Mg3SSc2Se5 (space group R-3) by ML-r²SCAN+rVV10 -> hole density-of-states effective mass 0.96 m_e
Cs2Cu2PaS4Te12 (space group Amm2) by ML-r²SCAN+rVV10 -> hole density-of-states effective mass 3.51 m_e
RbRhSSe (space group R3m) by ML-DFT (r2SCAN) -> hole density-of-states effective mass 5.6 m_e
BO8PPo2 (space group P21/c) by ML-DFT (r2SCAN) -> hole density-of-states effective mass 3.84 m_e
C3H4ICdN3S (space group P21/c) by ML-r²SCAN+rVV10 -> hole density-of-states effective mass 6.8 m_e
K5O6Pu (space group C2/m) by ML-DFT (r2SCAN) -> hole density-of-states effective mass 11.2 m_e
SnBaF6 (space group P-31c) by ML-DFT (r2SCAN) -> hole density-of-states effective mass 23.4 m_e
Al2CaCd2HfO14Pt3 (space group Pbca) by ML-DFT (r2SCAN) -> hole density-of-states effective mass 4.8 m_e